About these data: all values are estimated by a machine-learned model of the named method and are neither calculated nor measured. Some random noise has been added.

For CuZn(110)/cobalt monosilicide (110) (FeSi structure) with fluorine at 1/2 monolayer coverage between film and substrate (remark: this method has passed no lab check, and failed one on pairs that react), estimated r²SCAN+rVV10 gives the relaxed work of adhesion as about 0.4 J/m^2.
Q: What is the estimated r²SCAN+rVV10 relaxed work of adhesion for the ruthenium aluminide (110)/lanthanum scandate (001) (orthorhombic perovskite structure) interface after the addition of silicon at a dose of 9.7e14 cm^-2 (remark: this method failed a lab check: a work of adhesion's change between two substrates)? A: 2.1 J/m^2.
Checked the estimated r²SCAN+rVV10 film-substrate work of separation (including relaxation, with the impurity remaining on the surface where it is more stable) for yttrium oxide (110) (bixbyite structure) covered first with 8.8e14 zirconium atoms per square centimetre and then with gallium(010) (remark: this method failed a lab check: a work of adhesion's change between two substrates) and got 1.69 J/m^2.
For the relaxed work of separation for the cobalt aluminide (110)/Mo-terminated trimolybdenum silicide (001) (A15 structure) stack with oxygen at a coverage of 3/4 ML between the layers (remark: this method has passed no lab check, and failed one on pairs that react), the estimated r²SCAN+rVV10 value is about 1.9 J/m^2.
Estimated r2SCAN meta-GGA puts the work of separation (relaxed, with the impurity staying on whichever surface gives the lower energy) for an overlayer of bismuth(0001) on Mo-terminated strontium molybdate(IV) (001) (cubic perovskite structure) with zirconium at 1.00 monolayer coverage at the buried interface (remark: not checked against measurements) at 2.2 J/m^2.
Estimated relaxed separation energy per unit area for the silver(001)/molybdenum diboride (10-14) (rhombohedral molybdenum diboride structure) interface after the addition of 7.1e14 atoms/cm² of fluorine (remark: not checked against measurements) (estimated r2SCAN meta-GGA): 0.4 J/m^2.
Question: For the lithium(110)/dimolybdenum carbide (111) (ζ-Fe2N structure) interface with hydrogen at a dose of 4.1e14 cm^-2 (remark: this method has passed no lab check, and failed one on pairs that react), what is the relaxed separation energy per unit area in estimated r²SCAN+rVV10? Answer: 2.48 J/m^2.
For the work of separation (relaxed, with the impurity staying on whichever surface gives the lower energy) for tin(100) in contact with tantalum disilicide (10-11) (C40 structure) across an interface containing magnesium impurities at 1.2e15 cm⁻² (remark: not checked against measurements), the estimated r2SCAN meta-GGA value is about 1.40 J/m^2.
The estimated r2SCAN meta-GGA data give the relaxed film-substrate work of separation for a layer of gold(111) on a substrate of zirconia(110) (polar orthorhombic hafnia structure) with hydrogen at an areal density of 8.7 nm^-2 sandwiched between them (remark: not checked against measurements) as about 0.5 J/m^2.
For osmium(0001) in contact with zinc oxide (10-10) (wurtzite structure) across an interface containing sulfur at a dose of 6.0e14 cm^-2 (remark: this method failed a lab check: a work of adhesion's change between two substrates), the estimated r²SCAN+rVV10 work of separation (relaxed, with the impurity staying on whichever surface gives the lower energy) is 0.60 J/m^2.
The entry for an interface holding an amount of carbon equivalent to 3/4 ML between aluminum(111) and B-terminated zirconium diboride (0001) (aluminium diboride structure) (remark: this method has passed no lab check, and failed one on pairs that react) records the estimated r²SCAN+rVV10 work of separation after relaxation as about 2.4 J/m^2.
According to estimated r²SCAN+rVV10, the relaxed interfacial work of separation for the copper(111)-on-lanthanum oxyorthosilicate (100) (X1 oxyorthosilicate structure) interface carrying 0.72 ML of boron (remark: this method failed a lab check: a work of adhesion's change between two substrates) equals 1.0 J/m^2.
[estimated r2SCAN meta-GGA] The separation energy per unit area (after relaxation, impurity kept on the side that minimizes the energy) for the cadmium(0001)/molybdenum disilicide (110) (molybdenum disilicide structure) interface with 0.57 ML of nitrogen (remark: not checked against measurements) is 0.6 J/m^2.
What does estimated r²SCAN+rVV10 give for the relaxed separation energy per unit area of an interface holding 13.4 atoms of fluorine per square nanometre between copper(111) and molybdenum dioxide (100) (tugarinovite structure) (remark: this method has passed no lab check, and failed one on pairs that react)? about 1.4 J/m^2.
